Estimates for ideal, clean interfaces

Q: What does estimated r²SCAN+rVV10 give for orthorhombic CuSe2(010) with a cubic Laves phase ZrW2(100) overlayer?
A: The work of separation is 4.24 J m-2.

Task: estimate the estimated r²SCAN+rVV10 result for monoclinic ZnV2O6(001) with a hexagonal Ti2AlC(0001) overlayer (remark: this method failed a lab check: work of separation).
Answer: work of separation 3.91 J m-2

Q: What does estimated r²SCAN+rVV10 give for rhombohedral ZrCl2(0001) with a trigonal NiTe2(0001) overlayer (remark: this method failed a lab check: work of separation)?
A: The work of separation is 0.26 J m-2.

Q: What does estimated r²SCAN+rVV10 give for hexagonal close-packed Os(10-11) with a monoclinic Cu6Sn5(110) overlayer?
A: The work of separation is 3.96 J m-2.

Task: estimate the estimated r²SCAN+rVV10 result for cubic Laves phase HfMo2(111) with a L12 NbRh3(100) overlayer.
Answer: work of separation 5.58 J m-2

Q: What does estimated r²SCAN+rVV10 give for trigonal MgAl2C2(0001) with a CrSi2-type NbGe2(0001) overlayer (remark: this method failed a lab check: work of separation)?
A: The work of separation is 1.75 J m-2.

Q: What does estimated r²SCAN+rVV10 give for P63mc AlN(0001)A on P63/mmc K3Sb(10-10)?
A: The work of separation is 1.09 J m-2.

Task: estimate the estimated r²SCAN+rVV10 result for Fm-3m HfN(100) on Cmcm Fe3Al2Si4(021).
Answer: work of separation 2.61 J m-2

Q: What does estimated r²SCAN+rVV10 give for rhombohedral Cs2O(0001) with a trigonal ZrTe2(0001) overlayer (remark: this method failed a lab check: work of separation)?
A: The work of separation is 0.55 J m-2.

Task: estimate the estimated r²SCAN+rVV10 result for the Mo-terminated Mo2B(001)–Rh(111) interface (remark: this method has passed no lab check, and failed one on pairs that react).
Answer: work of separation 5.76 J m-2

Q: What does estimated r²SCAN+rVV10 give for the ZrSi2(001)–Cu(111) interface (remark: this method has passed no lab check, and failed one on pairs that react)?
A: The work of separation is 2.8 J m-2.

Task: estimate the estimated r²SCAN+rVV10 result for Pm-3m ScAl3(110) on Fd-3m ZnGa2O4(110) (remark: this method failed a lab check: work of separation).
Answer: work of separation 2.6 J m-2

Q: What does estimated r²SCAN+rVV10 give for Chevrel-phase Mo3Te4(01-12) with a hexagonal MoC(11-20) overlayer?
A: The work of separation is 1.66 J m-2.

Q: What does estimated r²SCAN+rVV10 give for cubic SrF2(110) with a cubic Ir(110) overlayer (remark: this method failed a lab check: work of separation)?
A: The work of separation is 0.71 J m-2.

Q: What does estimated r²SCAN+rVV10 give for the MgF2(100)–Pt3Sn(111) interface (remark: this method failed a lab check: a work of adhesion's change between two substrates)?
A: The work of separation is 0.41 J m-2.

Q: What does estimated r²SCAN+rVV10 give for the WO2(100)–Ca(001) interface (remark: this method has passed no lab check, and failed one on pairs that react)?
A: The work of separation is 2.15 J m-2.

Task: estimate the estimated r²SCAN+rVV10 result for Pbcm TlF(001) on Pnma SrZnO2(001).
Answer: work of separation 1.38 J m-2

Q: What does estimated r²SCAN+rVV10 give for monoclinic LaTaO4(001) with a trigonal Si3N4(10-10) overlayer?
A: The work of separation is 2.9 J m-2.

Q: What does estimated r²SCAN+rVV10 give for t-HfO2(100) with a cubic HfB12(100) overlayer (remark: this method failed a lab check: work of separation)?
A: The work of separation is 1.99 J m-2.

Q: What does estimated r²SCAN+rVV10 give for cubic ScAuSn(110) with a monoclinic AlNbO4(110) overlayer?
A: The work of separation is 1.3 J m-2.

Q: What does estimated r²SCAN+rVV10 give for orthorhombic Ni2Si(101) with an orthorhombic ZrGe2(021) overlayer?
A: The work of separation is 2.74 J m-2.

Q: What does estimated r²SCAN+rVV10 give for cubic KBr(100) with a tetragonal BaS3(100) overlayer?
A: The work of separation is 0.23 J m-2.

Q: What does estimated r²SCAN+rVV10 give for tetragonal BaSrTi2O6(110) [perovskite (100)] with a B2 HoHg(100) overlayer (remark: this method failed a lab check: work of separation)?
A: The work of separation is 2.89 J m-2.

Task: estimate the estimated r²SCAN+rVV10 result for cubic HoTl(110) with a rhombohedral Ni3C(10-14) overlayer.
Answer: work of separation 3.45 J m-2